formula & symmetry & system & method & remark & result \\
\hline
Ca$_5$N$_3$H & P6$_3$/mcm, #193 & (10-11)-oriented surface, from the bulk band edges & ML-r²SCAN & - & IP 2.58 eV \\
monolayer MoSe2 on NiAl(110) & - & - & ML-r2SCAN+rVV10 with HSE06 band edges & this method failed a lab check & n-type barrier height 0.68 eV \\
Ir(001) coating on MoO$_2$(010) & - & - & ML-r2SCAN+rVV10 & this method failed a lab check & ideal work of separation (W$_{sep}$) 2.32 J m⁻² \\
MgPdGaO4 & C2/m & - & ML-r²SCAN & - & predicted band gap 0.28 eV \\
La$_4$Y$_7$In$_6$P$_{13}$ & R-3m, #166 & - & ML-r2SCAN+rVV10 & - & ΔE$_f$ -1.36 eV per atom \\
Rb$_2$Pd$_3$S$_4$ & P-1, #2 & - & ML-r²SCAN & without LO-TO splitting & highest Γ-point phonon frequency 354 cm⁻¹ \\
Sr16Li4Al9B3N24 & Im-3m & - & ML-r²SCAN & - & ε$_∞$ 4.66 \\
SnO monolayer/PdBi$_2$ & - & - & ML-r2SCAN+rVV10 & - & work per unit area to rigidly separate the interface 0.25 J m⁻² \\
P-3m1 Ge$_2$Sb$_2$Te$_5$(0001) on a R-3m LiRhO$_2$(0001) substrate & - & - & ML-r2SCAN+rVV10 with HSE06 band edges & - & ΔE$_v$ (Ge$_2$Sb$_2$Te$_5$ relative to LiRhO$_2$) 0.70 eV \\
P4$_2$/mnm SnO$_2$(101) on a F-43m CuCl(110) substrate & - & - & ML-r2SCAN+rVV10 with HSE06 band edges & - & ΔE$_v$ (SnO$_2$ relative to CuCl) -2.26 eV \\
Mn(N$_2$H$_5$)$_2$(SO$_4$)$_2$ (manganese hydrazinium sulfate) & P-1, #2 & - & ML-r2SCAN+U & - & orientation-averaged linear expansion coefficient α(300 K) 16.5 ×10⁻⁶ K⁻¹ \\
Al$_2$SiTe & I-42d, #122 & (110)-oriented surface & an ML model of the study of adsorption in HSE06+D4 (starting from r2SCAN's structures) & - & ΔE$_{ads}$ of H (HSE06-D4) -0.22 eV \\
CsIn5S8 & C2/m & - & ML-r²SCAN & without LO-TO splitting & highest Γ-point phonon frequency 348 cm⁻¹ \\
Na$_2$Y$_2$TiSe$_6$ & C2/m, #12 & - & ML-r²SCAN & - & CBM effective mass 1.70 mₑ \\
Pnma CaSnO3(001) on P63/mmc MoSe2(0001) & - & - & ML-r2SCAN+rVV10 & this method failed a lab check & separation work 0.40 J m⁻² \\
amorphous As40In15Sb25Se20 & - & - & ML-r2SCAN+rVV10 & a learned potential made the glass & E 34.6 GPa \\
Sn$_3$HfO$_8$ & C2/m, #12 & - & ML-HSE06 & - & predicted band gap 3.43 eV \\
NiAg3Zn12 & P4/mmm & - & ML-r²SCAN & - & predicted band gap 0.00 eV \\
P2$_1$/c NdPO$_4$(001) on a F-43m BeS(111)A substrate, coincidence cell 2 & - & - & ML-r2SCAN+rVV10 with HSE06 band edges & 4f levels left out & ΔE$_v$ (NdPO$_4$ relative to BeS) -2.75 eV \\
Rh$_2$Si & Fm-3m, #225 & (110)-oriented surface & ML-r²SCAN & - & E$_{vac}$ − E$_F$ 4.84 eV \\
I-42d AgGaSe$_2$(103) on an I-4 ZnAl$_2$Se$_4$(100) substrate & - & - & ML-r2SCAN+rVV10 with HSE06 band edges & - & ΔE$_v$ (AgGaSe$_2$ relative to ZnAl$_2$Se$_4$) 0.67 eV \\
CeV$_4$O$_{12}$ & Pbcn, #60 & (001)-oriented surface & ML-r²SCAN & - & IP 8.80 eV \\
P-3m1 La$_2$O$_2$S(0001) on a Fd-3m Si(100) substrate, coincidence cell 3 & - & - & ML-r2SCAN+rVV10 with HSE06 band edges & - & ΔE$_v$ (La$_2$O$_2$S relative to Si) -2.44 eV \\
Ti$_3$SnAs$_4$O$_{16}$F$_4$ & P1, #1 & - & ML-r²SCAN & - & shear modulus of elasticity 37.5 GPa \\
SiO$_2$ (silica) & Pn-3m, #224 & (310)-oriented surface & ML-r²SCAN & - & IP 7.93 eV \\
a-SiO$_2$/a-HfO$_2$ (oxide layer: 75% Ba + 25% Ge) & - & - & ML-r²SCAN & a learned potential made the glass; this method failed a lab check; the HfO2 is largely crystalline & threshold-voltage change (ΔV$_{TH}$) -1.127 V \\
R-3m CuCrO$_2$(01-12) on a P6$_3$/mmc Al$_5$C$_3$N(0001) substrate & - & - & ML-r2SCAN+rVV10 with HSE06 band edges & - & ΔE$_v$ (CuCrO$_2$ relative to Al$_5$C$_3$N) -0.51 eV \\
Ca$_2$CoF$_6$ & P4$_2$/mnm, #136 & (110)-oriented surface & ML-r2SCAN+U & - & IP 6.17 eV \\
Pm-3m YZn(100)/F-43m ZnS(110) contact & - & - & ML-r2SCAN+rVV10 with HSE06 band edges & this method failed a lab check & n-type barrier height 1.02 eV \\
amorphous Si-Sr-Ta-O-N (cation ratio Si:Sr:Ta = 45:40:15, N/(N+O) = 0.23) & - & - & ML-r²SCAN & a learned potential made the glass & ΔE$_{form}$ -2.65 eV per atom \\
La4Ge2Te & I-42d & (110) surface & ML-r²SCAN & - & E$_{ad}$ of O using r²SCAN -3.40 eV \\
Co5Pd3 & C2/c & Co and Pd on each other's sites, charge: 0 & ML-r²SCAN & - & total energy change on exchanging the positions of two nearby atoms 0.05 eV \\